Values estimated by a neural network for possibly hypothetical materials (not first-principles results).

Task: estimate the ML-r2SCAN+rVV10 result for C16H20O (P21).
Answer: electron effective mass 6.3 m_e